{"formula": "antimony-selenium-sulfur glass (21 at.% Sb, 27 at.% Se and 52 at.% S)", "xc": "ML-HSE06", "remark": "a learned potential made the glass", "predicted gap without tail states [eV]": 1.9}
{"formula": "germanium-arsenic-selenium-sulfur glass (8 at.% Ge, 35 at.% As, 10 at.% Se and 47 at.% S)", "xc": "ML-r2SCAN+D3", "remark": "a learned potential made the glass", "predicted gap without tail states [eV]": 2.0}
{"formula": "Si₃₁.₃Mg₈.₈O₃₇.₂N₂₂.₈ glass", "xc": "ML-r2SCAN", "remark": "a learned potential made the glass", "predicted gap with tail states [eV]": 3.4}
{"formula": "germanium-antimony-sulfur glass (10 at.% Ge, 23 at.% Sb and 67 at.% S)", "xc": "ML-HSE06", "remark": "a learned potential made the glass", "predicted gap without tail states [eV]": 2.5}
{"formula": "Si-Sr-Al-O glass (cation ratio Si:Sr:Al = 39:38:23)", "xc": "ML-HSE06", "remark": "a learned potential made the glass", "predicted gap with tail states [eV]": 5.3}
{"formula": "amorphous Si47La42Al11 oxynitride with 27% N", "xc": "ML-HSE06", "remark": "a learned potential made the glass", "predicted gap with tail states [eV]": 4.3}
{"formula": "Mg-Sr-Ti-O glass (cation ratio Mg:Sr:Ti = 67:27:6)", "xc": "ML-HSE06", "remark": "a learned potential made the glass", "predicted gap with tail states [eV]": 4.4}
{"formula": "Al₁₆.₆Si₁₄.₂Sc₆.₂La₁.₅O₅₄.₇N₆.₈ glass", "xc": "ML-HSE06", "remark": "a learned potential made the glass", "predicted gap with tail states [eV]": 4.7}
{"formula": "amorphous Sc73Ga27 oxide", "xc": "ML-r2SCAN", "remark": "a learned potential made the glass", "predicted gap with tail states [eV]": 3.9}
{"formula": "La-Si-Y-O glass (cation ratio La:Si:Y = 62:31:7)", "xc": "ML-HSE06", "remark": "a learned potential made the glass", "predicted gap with tail states [eV]": 5.4}
{"formula": "germanium-silicon-tellurium glass (16 at.% Ge, 22 at.% Si and 62 at.% Te)", "xc": "ML-r2SCAN+D3", "remark": "a learned potential made the glass", "predicted gap without tail states [eV]": 1.2}
{"formula": "Mg-Si-Sc-O glass (cation ratio Mg:Si:Sc = 42:39:19)", "xc": "ML-HSE06", "remark": "a learned potential made the glass", "predicted gap with tail states [eV]": 5.5}